Read every value below as a machine-learned estimate of what the stated method would give, not as a calculation or measurement. Some random noise has been added.

Q: What is the ML-predicted r2SCAN work of separation after relaxation for Ag(001)/SiO2(111) (α-cristobalite structure) with S at an areal density of 3.8 nm^-2 between film and substrate (remark: not checked against measurements)? A: 0.4 J/m2.
For the Be_Si substitutional defect at the ErBi (relaxed from COD 1539423)/Si(111) interface (remark: an idealized interface), the interface segregation energy (lowest-energy interface site minus semiconductor bulk site) expected from ML-predicted r2SCAN is -1.9 eV.
In ML-predicted r2SCAN+rVV10, the film-substrate work of separation (including relaxation, with the impurity remaining on the surface where it is more stable) associated with a layer of Ru(0001) on a substrate of delafossite-type PdCoO2(01-12) with an amount of N equivalent to 1/2 ML sandwiched between them (remark: this method has passed no lab check, and failed one on pairs that react) is 1.7 J/m².
The ML-predicted r2SCAN functional places the best-site segregation energy for an interstitial vanadium atom located at the Si(110)/VGe2 boundary (remark: an idealized interface) at -2.43 eV.
Within ML-predicted r2SCAN, the relaxed interfacial work of separation for K(110) on TiN(110) (rock salt structure) with 7.0 atoms/nm² of O trapped beneath the film (remark: not checked against measurements) comes to about 1.45 J/m².
Density functional theory with ML-predicted r2SCAN puts the segregation energy (minimum dopant energy over interface sites minus its energy within the semiconductor) for an interstitial Cu atom where CaSi meets Si(110) (remark: an idealized interface) at -0.82 eV.
For N on the Si sublattice in the interfacial region of CuTe (relaxed from COD 1526237)/Si(110) (remark: an idealized interface), the segregation energy (minimum dopant energy over interface sites minus its energy within the semiconductor) at the ML-predicted r2SCAN level of theory is -3.4 eV.
Estimated defect-defect binding energy for a pair of adjacent defects in Cu2O comprising substitutional Ni on the Cu site and Si substituting for O (remark: all defects neutral) (ML-predicted HSE06): about 1.41 eV.
Using ML-predicted r2SCAN, we find that the best-site segregation energy (interface minus semiconductor interior) for the Ni_i defect at the junction of Li and SiGe(001) (remark: an idealized interface) is -0.45 eV.
The value we adopt for the ML-predicted r2SCAN+rVV10 work of separation of Y(0001) on Mo-ended Mo2B(001) (CuAl2 structure) with S at 0.62 monolayer coverage between them (remark: this method has passed no lab check, and failed one on pairs that react) is 2.7 J/m2.
Property: dopant segregation energy (positive if the dopant prefers the semiconductor interior to every interface site); system: a single Ti interstitial sitting between the Y5Ge3 (Mn5Si3 type) film and the Ge(111) surface (remark: an idealized interface); ML-predicted r2SCAN value: about -2.5 eV.
Method: ML-predicted HSE06; property: neutral-pair binding energy; structure: a defect pair in monolayer WS2 with Br substituting for S next to Si occupying one S site; value: about 2.07 eV.
